# Properties predicted by machine learning for real and hypothetical materials (not simulated directly)

With ML-r2SCAN, we obtain for Al and N on each other's sites in AlN (space group F-43m) (charge: 0) an energy to exchange two nearby atoms of 14.38 eV. With ML-r2SCAN, we obtain for Ta and Pb on each other's sites in Pb3TaF11 (space group Fmmm) (charge: 0) an energy to exchange two nearby atoms of 2.95 eV. Calculations on paired Pb-on-V and V-on-Pb antisites in PbV4O12 (space group P-1) (charge: 0) with ML-r2SCAN yield an energy to exchange two nearby atoms of 2.08 eV. With ML-r2SCAN, we obtain for the Co_Mo–Mo_Co double antisite in CoMo3Te6 (space group P6322) (charge: 0) an energy to exchange two nearby atoms of 1.80 eV.